Machine-learning estimates, not calculations

According to estimated HSE06, B on Si's site next to interstitial Cl in 3C-SiC (space group F-43m) has a neutral binding energy of 3.86 eV.
According to estimated HSE06, Al on Ge's site next to interstitial Co in SiGe, ordered as zinc blende (the real alloy is random) has a binding energy when E_F lies at the valence band's top of 0.57 eV.
At the ML-predicted HSE06 level, the Sr_B-Zr_B pair in cubic BAs (space group F-43m) shows a defect-pair binding energy for Sr_B(-1) + Zr_B(+1) → Sr_B–Zr_B(0) of 0.53 eV.
At the ML-estimated HSE06 level, a complex of K on the Si site and Sb on the Si site in alpha-quartz SiO2 shows a binding energy (positive if they attract) (K_Si(-3) + Sb_Si(0) → K_Si–Sb_Si(-3)) of 0.48 eV.
According to ML-HSE06, a nearest-neighbor pair of the Si vacancy and Y replacing a Si atom in β-Si3N4 has a binding energy (positive if they attract) (Y_Si(-1) + v_Si(-4) → Y_Si–v_Si(-5)) of -0.86 eV.
According to estimated HSE06, the 1NN complex of C substituting for S with substitutional F on the S site in sphalerite (ZnS) has a fixed-charge binding energy for C_S(-2) + F_S(+1) → C_S–F_S(-1) of 1.23 eV.
At the ML-estimated HSE06 level, the Al_In-In_i pair in zinc-blende InP shows a binding energy (positive if they attract) (Al_In(0) + In_i(+1) → Al_In–In_i(+1)) of 0.3 eV.
At the ML-estimated HSE06 level, a single La atom replacing Ga as a nearest neighbour of the N-on-As substitution in zinc-blende GaAs shows a binding energy in the neutral charge state of 0.75 eV.
According to estimated HSE06, an Al_Zn substitution paired with Nb replacing a Zn atom in crystalline InGaZnO4, with Ga and Zn ordered in rows has a pair binding energy (Al_Zn(+1) + Nb_Zn(+3) → Al_Zn–Nb_Zn(+4)) of -0.81 eV.
According to ML-predicted HSE06, Fe at an Al site paired with Na in place of one Al atom in α-Al2O3 has a stabilization energy of the pair in Fe_Al(+1) + Na_Al(+1) → Fe_Al–Na_Al(+2) of 0.53 eV.
At the ML-predicted HSE06 level, Al on Mg's site next to interstitial Mg in MgO (space group Fm-3m) shows a binding energy (positive if they attract) (Fermi level at the valence band's top) of -0.74 eV.
According to ML-estimated HSE06, Ca occupying one Zr site as a nearest neighbour of O occupying one Zr site in monoclinic ZrO2 (space group P21/c) has a binding energy (positive if they attract) (Ca_Zr(-2) + O_Zr(-2) → Ca_Zr–O_Zr(-4)) of 0.05 eV.
At the ML-predicted HSE06 level, Be on Al's site next to Te on N's site in wurtzite AlN (space group P63mc) shows a charge-conserving binding energy for Be_Al(0) + Te_N(+2) → Be_Al–Te_N(+2) of 2.68 eV.
According to surrogate HSE06, the Re_Cd substitutional defect immediately neighbouring Ga on the Cd sublattice in zinc-blende CdTe has an association energy for Ga_Cd(+1) + Re_Cd(+1) → Ga_Cd–Re_Cd(+2) of -0.18 eV.
According to surrogate HSE06, Mg on Ti's site next to interstitial Fe in tetragonal SrTiO3 has a binding energy for Mg_Ti(-2) + Fe_i(+2) → Mg_Ti–Fe_i(0) of 0.44 eV.
According to estimated HSE06, an extra F atom between lattice sites and a vacancy left by a missing O atom on neighbouring sites in bixbyite In2O3 (space group Ia-3) has a complex binding energy, v_O(+2) + F_i(-1) → v_O–F_i(+1) of 1.51 eV.
At the ML-predicted HSE06 level, the Nb_Hf substitutional defect paired with Hf on the O sublattice at nearest-neighbour distance in monoclinic HfO2 (space group P21/c) shows a binding energy of the +4 complex of 0.55 eV.
At the ML-predicted HSE06 level, a complex of Ca at a Zn site and In replacing a Zn atom in zinc-blende ZnSe (space group F-43m) shows an energy lowering upon pairing, Ca_Zn(0) + In_Zn(+1) → Ca_Zn–In_Zn(+1) of 0.04 eV.
According to ML-estimated HSE06, the N_C-Sb_C pair in diamond has a pair binding energy at total charge 0 of 2.82 eV.
According to estimated HSE06, the nearest-neighbour pair of the La-on-Ga substitution and the Zn_Ga substitutional defect in zinc-blende GaP has a binding energy (positive if they attract) (between neutral defects) of 0.2 eV.
According to ML-predicted HSE06, substitutional F on the O site paired with the C-on-La substitution at nearest-neighbour distance in hexagonal La2O3 has a defect-pair binding energy for C_La(+1) + F_O(+1) → C_La–F_O(+2) of 0.45 eV.
At the ML-estimated HSE06 level, Ti on Ga's site next to interstitial F in wurtzite GaN shows a binding energy (positive if they attract) (Ti_Ga(+1) + F_i(+1) → Ti_Ga–F_i(+2)) of -0.01 eV.
At the ML-HSE06 level, an extra O atom between lattice sites in the first coordination shell of the V_Mo defect in molybdenite (MoS2) (space group P63/mmc) shows a complex binding energy for total charge 0 of 1.03 eV.
According to ML-predicted HSE06, the Mg-on-Ge substitution with Ga substituting for Ge as its nearest neighbour in diamond-cubic Ge has a binding energy (positive if they attract) (Ga_Ge(-1) + Mg_Ge(-2) + h⁺ → Ga_Ge–Mg_Ge(-2)) of -0.35 eV.
At the ML-estimated HSE06 level, an Y atom occupying a Zn site beside a N_O substitution in wurtzite ZnO shows a binding energy (positive if they attract) (Fermi level at mid-gap) of 0.55 eV.
At the estimated HSE06 level, the Nb_Ti-S_O complex in rutile TiO2 shows a binding energy (positive if they attract) (Fermi level at the host's own trapped hole's level) of -1.03 eV.
At the ML-predicted HSE06 level, Ge substituting for Ga as a nearest neighbour of C substituting for O in beta-Ga2O3 shows a complex binding energy, C_O(0) + Ge_Ga(+1) → C_O–Ge_Ga(+1) of 0.35 eV.
According to ML-estimated HSE06, La on the Ca sublattice with substitutional Mg on the Ca site as its nearest neighbour in α-CaF2 has a binding energy associated with La_Ca(+1) + Mg_Ca(0) → La_Ca–Mg_Ca(+1) of 0.2 eV.
At the surrogate HSE06 level, a nearest-neighbor pair of Mn substituting for Zr and a Li atom occupying a Hf site in HfZrO4 (space group Pc) (an ordered alloy) shows an energy released by the reaction Li_Hf(-3) + Mn_Zr(-1) → Li_Hf–Mn_Zr(-4) of -0.18 eV.
At the surrogate HSE06 level, P at a site normally held by Te in the first coordination shell of substitutional Ga on the Zn site in cubic ZnTe shows a charge-conserving binding energy for Ga_Zn(+1) + P_Te(-1) → Ga_Zn–P_Te(0) of 0.64 eV.
At the surrogate HSE06 level, Mg on Si's site next to Sr on Hf's site in hafnon, HfSiO4 shows a fixed-charge binding energy for Mg_Si(0) + Sr_Hf(-2) → Mg_Si–Sr_Hf(-2) of 0.82 eV.
According to estimated HSE06, the Ta_W-O_i complex in 2H-WSe2 (space group P63/mmc) has a binding energy (positive if they attract) (Ta_W(-1) + O_i(0) + h⁺ → Ta_W–O_i(0)) of 0.39 eV.